Learned estimates of DFT results for materials that may not exist.

Crystal & Functional & Remark & Static dielectric constant \\
\hline
amorphous calcium aluminum oxynitride (Ca$_{0.69}$Al$_{0.31}$O$_{0.496}$N$_{0.44}$) & ML-r²SCAN & a learned potential made the glass & 14.1 \\